Estimates for ideal, clean interfaces

1. tetragonal PdHg(101)/rhombohedral YOF(0001): surrogate r2SCAN+rVV10 (remark: this method failed a lab check: work of separation) work of separation 0.4 J/m²
2. P42/mnm MgTa2O6(101) on R-3c Ga2O3(10-11): surrogate r2SCAN+rVV10 work of separation 1.2 J/m²
3. cubic TiW(111) [bcc (111)]/rhombohedral MoB2(10-14): surrogate r2SCAN+rVV10 work of separation 4.4 J/m²
4. orthorhombic SiSe2(110)/rhombohedral TeO3(01-12): surrogate r2SCAN+rVV10 work of separation 0.6 J/m²
5. orthorhombic ZnCl2(100)/tetragonal KrF2(101): surrogate r2SCAN+rVV10 work of separation 0.2 J/m²
6. cubic AuZn(111)/cubic AlP(110): surrogate r2SCAN+rVV10 (remark: this method failed a lab check: work of separation) work of separation 1.4 J/m²
7. cubic Sc3InN(110)/cubic SmRh(111): surrogate r2SCAN+rVV10 work of separation 2.9 J/m²
8. orthorhombic ScSi(010)/hexagonal GaN(10-10): surrogate r2SCAN+rVV10 (remark: this method failed a lab check: work of separation) work of separation 2 J/m²
9. cubic HfMo2(111)/hexagonal AlTi4N3(0001): surrogate r2SCAN+rVV10 work of separation 5.8 J/m²
10. Sn(100) on LaB6(111) (calcium hexaboride structure): surrogate r2SCAN+rVV10 (remark: this method has passed no lab check, and failed one on pairs that react) work of separation 0.9 J/m²
11. monoclinic Cu6Sn5(100)/tetragonal Ni2B(101): surrogate r2SCAN+rVV10 work of separation 2.9 J/m²
12. cubic ErMg(110)/orthorhombic SrTa2O6(001): surrogate r2SCAN+rVV10 (remark: this method failed a lab check: work of separation) work of separation 2 J/m²